Machine-learning estimates, not calculations

At the estimated r2SCAN+rVV10 level, a D022 NbGa3(101)/orthorhombic Cu2GeTe3(121) stack shows a work of separation W_sep of 1.94 J/m2.
According to estimated r2SCAN+rVV10, the BeAl2O4(101)/Pd(111) interface (remark: this method failed a lab check: a work of adhesion's change between two substrates) has a work of separation W_sep of 1.38 J/m2.
According to estimated r2SCAN+rVV10, the LiCl(001)/Ce(111) interface (remark: this method failed a lab check: a work of adhesion's change between two substrates) has a work of separation W_sep of 0.49 J/m2.
According to estimated r2SCAN+rVV10, a tetragonal Mo5Ge3(101)/hexagonal Ru(0001) stack has a work of separation W_sep of 4.57 J/m2.
At the estimated r2SCAN+rVV10 level, Cmcm NbB(010) on Pnma Ca2GeO4(100) (remark: this method failed a lab check: work of separation) shows a work of separation W_sep of 1.32 J/m2.
According to estimated r2SCAN+rVV10, Fm-3m Al(110) on I4/mcm W2B(211) has a work of separation W_sep of 3.75 J/m2.
According to estimated r2SCAN+rVV10, a hexagonal TaB2(10-12)/tetragonal MgSiAs2(101) stack (remark: this method failed a lab check: work of separation) has a work of separation W_sep of 2.46 J/m2.
According to estimated r2SCAN+rVV10, a rhombohedral Y2C(10-14)/cubic CoSi(110) stack has a work of separation W_sep of 2.72 J/m2.